Estimates, from a fitted model

# ML-estimated band gap [eV]; ML-estimated bulk modulus [GPa]; ML-estimated highest optical phonon frequency [THz]
Ni0.97Mn0.03I2, 2.22 18.4 6.88
HgCuCeS3, 1.63 59 10.1
Mn0.25Ni0.75O, 3.30 179 13.9
BiAgV2O7, 2.10 77 27.2
GeSb0.95Sc0.05Te3, 0.53 35.2 7.77
NdY3Se6, 1.58 66 6.97
Mg0.5Zn0.5Cl2, 6.44 21.2 11.3
SnLi2K2Se4 (space group Ibam), 2.31 19.8 10.8
NiEr2SrO5, 2.57 145 23.0
LiInMo2O6, 1.28 153 23.4
SnLi2BaTe4, 1.14 23.7 9.25
BiCo2NdO6 (space group Pnma), 1.04 153 19.8
MgO0.82F0.18, 7.74 143 15.5
KZn0.03Cd0.97P, 1.12 34.3 7.97
Sr0.85Cu0.15Ga2SnO6, 3.71 122 25.0
CuBa0.87Bi0.13Se2, 0.94 44.7 6.76
RbEuF3, 3.03 41.5 9.19
CrS3 (chromium(VI) sulfide), 1.09 48.6 15.3
CsSrCl3 (cesium strontium chloride), 7.78 22.2 6.75
Mn0.1Zn0.9Te, 2.29 47.9 6.35
BiTe0.99Se0.01I, 0.40 20.3 4.50
Rb2PbBr5.2Cl0.8, 2.15 12.9 6.80
NaIn0.9Sc0.1I4O12, 4.22 30.5 24.5
Hf2Sm2O7, 4.97 175 23.0
V2SrSeO8, 2.44 55 29.5
HoBa3B3S9, 3.20 35.6 27.8
Ti3Te3Ir2, 1.24 114 7.54
LiCoMo2O8, 2.12 62 28.1
Pb0.82Sn0.18S, 0.79 46.0 5.36
Cd0.8Cu0.2O, 1.96 137 13.7
Rb3ZrMn3Cl13, 4.04 17.5 9.62
CaRh2N0.2O3.8 (space group Pnma), 1.53 192 20.5